Approximate values: calculated results with some random noise added.

The 3D migration energy barrier Em for diffusion of interstitial iron in cubic In2O3 (Ia-3, bixbyite, +3 charge state, unpaired electrons: 5), according to approximate HSE06, is about 0.79 eV.
Note that the approximate r2SCAN formation energy of a vacancy for diffusion of the Ta_Cu-v_Cu complex in cubic Cu (Fm-3m, fcc) is about 1.28 eV.
Using approximate r2SCAN+rVV10 with HSE06 band edges, we find that the VBM of the film relative to the substrate for P21/c TaON(100) on I4/mmm Ba2ZrS4(001) is about -1.3 eV.
System: the Se-for-Si substitution at plane 2, site 3 (4-fold coordinated by Si) in a-Ti0.33Si0.67-on-Si contact sample 1; functional: approximate r2SCAN (VASP, relaxed); E_seg (bulk → site): about -1.63 eV.
Density functional theory with approximate HSE06 puts the binding energy (energy released on pairing) for neutral defects for a vacancy–germanium defect pair (v_C–Ge_C) in diamond (C) at about 5.62 eV.
At the approximate r2SCAN level, the binding energy (energy released on pairing) for Cl_Te′ + N_Te′ -> (Cl_Te–N_Te)′′ for a nitrogen–chlorine defect pair (N_Te–Cl_Te) in sphalerite ZnTe (remark: the host may rearrange around Cl_Te–N_Te(-2); the host may rearrange around Cl_Te(-1)) is about 0.15 eV.
Turning to the Cmcm BaPd(010)/Pm-3n V3Ge(110) interface, the approximate r2SCAN+rVV10 ideal work of separation (W_sep) amounts to about 2.44 J m⁻².
In approximate PBE0, the trap level Et − Ev (1-/2-) associated with a vacancy of B next to interstitial H in BN (F-43m) is 3.00 eV.
The predicted migration barrier height along [0 0 1] for Mn migration by the interstitial mechanism in ZrSiO4 (I41/amd, zircon-type, charge 0, unpaired electrons: 3), using approximate r2SCAN, is 0.04 eV.
